compound & functional & remark & n-type Schottky barrier height [eV] \\
\hline
hexagonal Cr2AlC (0001) on top of orthorhombic PdF4 (010) & ML-r2SCAN+rVV10 with HSE06 band edges & this method failed a lab check & 1.01 \\